Surrogate-model predictions

According to ML-predicted hybrid DFT (HSE06), Ag replacing Ge next to vanadium replacing Ge in zinc blende SiGe (an ordered alloy) (remark: shallow levels aren't counted) has a (2−/−) charge transition level above the VBM of 0.83 eV. At the ML-estimated hybrid DFT (HSE06) level, N on O's site next to a vacancy of O in monoclinic HfO2 in P21/c (remark: shallow levels aren't counted) shows a (2−/−) charge transition level above the VBM of 5.57 eV. According to ML-predicted hybrid DFT (HSE06), Sc on B's site next to interstitial Cu in BN in F-43m (remark: shallow levels aren't counted) has a (−/0) charge transition level above the VBM of 4.7 eV. At the surrogate hybrid DFT (HSE06) level, the (Y_Ga–V_In) defect complex in ZnGaInO₄ in P2/m (an ordered alloy) (remark: shallow levels aren't counted) shows a (3−/2−) charge transition level above the VBM of 1.54 eV. According to surrogate hybrid DFT (HSE06), C on O's site next to interstitial O in α-quartz SiO2 in P3221 (remark: shallow levels aren't counted) has a (4−/2−) charge transition level above the VBM of 7.21 eV. At the ML-estimated hybrid DFT (HSE06) level, the (Si_O–Zn_Ga) defect complex in β-Ga₂O₃ in C2/m (remark: shallow levels aren't counted) shows a (−/+) charge transition level above the VBM of 3.03 eV. At the ML-estimated hybrid DFT (HSE06) level, the (V_N–Crᵢ) defect complex in β-Si₃N₄ (remark: shallow levels aren't counted) shows a (+/2+) charge transition level above the VBM of 1.12 eV. According to ML-predicted hybrid DFT (HSE06), the (Zr_C–Crᵢ) defect complex in diamond (C) (remark: shallow levels aren't counted) has a (+/2+) charge transition level above the VBM of 1.87 eV. According to ML-hybrid DFT (HSE06), the (Ag_C–Ga_Si) defect complex in 4H-SiC (remark: shallow levels aren't counted) has a (3−/2−) charge transition level above the VBM of 2.87 eV. According to ML-hybrid DFT (HSE06), Zr on Sn's site next to a vacancy of Sn in rutile SnO2 in P42/mnm (remark: shallow levels aren't counted) has a (0/+) charge transition level above the VBM of 0.86 eV. At the surrogate hybrid DFT (HSE06) level, the (Mg_Al–Ta_Al) defect complex in θ-Al₂O₃ (remark: shallow levels aren't counted) shows a (−/0) charge transition level above the VBM of 5.52 eV. At the surrogate hybrid DFT (HSE06) level, the (O_P–Si_P) defect complex in cubic GaP (remark: shallow levels aren't counted) shows a (2−/0) charge transition level above the VBM of 1.72 eV. According to ML-predicted hybrid DFT (HSE06), the (Re_Zr–Clᵢ) defect complex in monoclinic ZrO₂ in P2₁/c (remark: shallow levels aren't counted) has a (0/+) charge transition level above the VBM of 3.35 eV. At the ML-predicted hybrid DFT (HSE06) level, Ga on Zn's site next to interstitial Na in zinc-blende ZnSe in F-43m (remark: shallow levels aren't counted) shows a (0/2+) charge transition level above the VBM of 1.95 eV. According to ML-estimated hybrid DFT (HSE06), the (Crᵢ–Liᵢ) defect complex in diamond cubic Si (remark: shallow levels aren't counted) has a (+/2+) charge transition level above the VBM of 0.63 eV. According to ML-predicted hybrid DFT (HSE06), Cl on N's site next to Zr on Al's site in wurtzite AlN in P63mc (remark: shallow levels aren't counted) has a (0/+) charge transition level above the VBM of 5 eV. At the ML-predicted hybrid DFT (HSE06) level, the (Fᵢ–Niᵢ) defect complex in sinoite (Si₂N₂O) (remark: shallow levels aren't counted) shows a (3−/−) charge transition level above the VBM of 6.27 eV. According to ML-hybrid DFT (HSE06), the (Ge_Ti–Zn_Ti) defect complex in anatase (TiO₂) (remark: shallow levels aren't counted) has a (2−/0) charge transition level above the VBM of 1.22 eV. At the ML-estimated hybrid DFT (HSE06) level, the (Cd_Hf–Mg_Zr) defect complex in ZrHfO₄ in Pc (an ordered alloy) (remark: shallow levels aren't counted) shows a (2−/−) charge transition level above the VBM of 1.36 eV. At the surrogate hybrid DFT (HSE06) level, C on O's site next to Y on Zr's site in ZrSiO4 in I41/amd (remark: shallow levels aren't counted) shows a (3+/5+) charge transition level above the VBM of 1.99 eV. At the surrogate hybrid DFT (HSE06) level, Na on Mg's site next to Zr on Mg's site in MgO in Fm-3m (remark: shallow levels aren't counted) shows a (−/0) charge transition level above the VBM of 5.96 eV. According to ML-predicted hybrid DFT (HSE06), the (C_N–Fᵢ) defect complex in wurtzite GaN in P6₃mc (remark: shallow levels aren't counted) has a (2+/4+) charge transition level above the VBM of 0.36 eV. At the ML-hybrid DFT (HSE06) level, I on O's site next to interstitial N in HfSiO4 in I41/amd (remark: shallow levels aren't counted) shows a (2+/3+) charge transition level above the VBM of 1.17 eV. At the estimated hybrid DFT (HSE06) level, the (Cd_La–Sc_La) defect complex in A-La₂O₃ (remark: shallow levels aren't counted) shows a (0/+) charge transition level above the VBM of 0.75 eV. At the ML-predicted hybrid DFT (HSE06) level, the (Re_W–Ti_W) defect complex in 2H-WSe₂ (remark: shallow levels aren't counted) shows a (−/0) charge transition level above the VBM of 0.28 eV.